# Predictions of a model fitted to DFT for known or invented materials (not simulated directly)

Calculations on the (0001) surface of Sr3CuH5 [P-3m1] with ML-r2SCAN+rVV10 yield a surface energy of 0.44 J/m².

With ML-r2SCAN+rVV10, we obtain for the (001) nitryl chloride surface [P4/n] a surface energy of 0.12 J/m².

Calculations on the (110) BiSc₁₅Ag₁₆Se₂₄S₈ surface [P1] with ML-r2SCAN yield a surface energy of 0.45 J/m².

With ML-r2SCAN, we obtain for the (111) surface of SiO2 [C2/m] a surface energy of 1.06 J/m².